# Predictions of a model fitted to DFT (not calculations)

YBiV2O8 in I-4m2, at 300 K by ML-r2SCAN => percentage of lattice thermal conductivity from wave-like tunnelling 12.2
MgZnSe2 in Pmn21, at 300 K by ML-r2SCAN => percentage of lattice thermal conductivity from wave-like tunnelling 0.7
CdMnO3 in R-3, at 300 K by ML-r²SCAN+U => percentage of lattice thermal conductivity from wave-like tunnelling 2.6
monoclinic BeCu3O5Zn in Cm, no. 8, evaluated at temperature T = 300 K by ML-r²SCAN+U => percentage of lattice thermal conductivity from wave-like tunnelling 3.0
triclinic BaO17Pa4SiSr4 in P-1, no. 2, evaluated at temperature T = 300 K by ML-r2SCAN => percentage of lattice thermal conductivity from wave-like tunnelling 29.8
orthorhombic AuCdO2Rb in Pcca, no. 54, evaluated at temperature T = 300 K by ML-r²SCAN+rVV10 => percentage of lattice thermal conductivity from wave-like tunnelling 12.0
cubic Cu3O12Te2Zn3 in Ia-3d, no. 230, evaluated at temperature T = 300 K by ML-r2SCAN => percentage of lattice thermal conductivity from wave-like tunnelling 19.7
monoclinic NiO6Yb2 in P2_1/c, no. 14, evaluated at temperature T = 300 K by ML-r2SCAN => percentage of lattice thermal conductivity from wave-like tunnelling 5.1
monoclinic Cl24Cu2I6Mn13 in C2/m, no. 12, evaluated at temperature T = 300 K by ML-r²SCAN+U+rVV10 => percentage of lattice thermal conductivity from wave-like tunnelling 19.7
tetragonal Al5AuS8 in P-42m, no. 111, evaluated at temperature T = 300 K by ML-r²SCAN+rVV10 => percentage of lattice thermal conductivity from wave-like tunnelling 10.4
orthorhombic FeO3Y in Pnma, no. 62, evaluated at temperature T = 300 K by ML-r²SCAN+U => percentage of lattice thermal conductivity from wave-like tunnelling 9.2
tetragonal Cs2MnS4Sn in I-42m, no. 121, evaluated at temperature T = 300 K by ML-r²SCAN+rVV10 => percentage of lattice thermal conductivity from wave-like tunnelling 6.1